These calculated values have been blurred a little, so none is exact.

Note on Si replacing B next to Be replacing B in h-boron nitride (#194): pair binding energy (positive = bound) for $\mathrm{Be_{B}}$′ + $\mathrm{Si_{B}}^{•}$ ⇌ ($\mathrm{Be_{B}}$-$\mathrm{Si_{B}}$)$^{×}$ with approximate PBE0 is about 1.30 eV.
Based on approximate PBE0, the pair binding energy (positive = bound) for $\mathrm{La_{Hf}}^{•}$ + $\mathrm{Ta_{Hf}}^{•}$ ⇌ ($\mathrm{La_{Hf}}$-$\mathrm{Ta_{Hf}}$)$^{••}$ for Ta replacing Hf next to La replacing Hf in o-hafnium dioxide (#29) (remark: the host may rearrange around La_Hf–Ta_Hf(+2); the host may rearrange around La_Hf(+1)) is estimated at about 0.09 eV.
Approximate r²SCAN | Cu as an interstitial at the interface of Si0.5Ge0.5 on Ge(001) (1.55×10¹⁴ per cm²) (remark: another sort of site lies lower; the alloy is an ordered stand-in) | ΔE for impurity transfer (bulk Ge → bulk Si$_{0.5}$Ge$_{0.5}$) | -0.37 eV
Based on approximate r²SCAN, the lowest obtained energy ΔE$_{min}$ at 3.96 Å defect spacing and charge +4, measured from the closest-pair configuration for an oxygen divacancy in rutile titania (remark: sensitive to the host's soft mode; v_O–v_O(+4) may not be converged) is estimated at about 2.15 eV.
The approximate r²SCAN data give the activation energy for diffusion (E$_a$) for diffusion of the $\mathrm{Ag_{Au}}$-$\mathrm{V_{Au}}$ complex in fcc gold as 0.4 eV.
Note on a vacancy of O next to interstitial H in θ-Al2O3 (C2/m): pair binding energy (positive = bound) for $\mathrm{V_{O}}^{×}$ + $\mathrm{H_{i}}$′ ⇌ ($\mathrm{V_{O}}$-$\mathrm{H_{i}}$)′ with approximate HSE06 is -0.1 eV.
In this work, the ΔE$_v$ (InGaAs$_2$ relative to La$_2$O$_3$) for P-4m2 InGaAs2(112) [zincblende (110)] on Ia-3 La2O3(110) at the approximate r2SCAN+rVV10 with HSE06 band edges level is about 2.84 eV.
System: Si on Hf's site next to Zr on Hf's site in monoclinic HfO2 (P21/c); functional: approximate r²SCAN; trap level E$_t$ − E$_v$ (0/−): 4.3 eV.
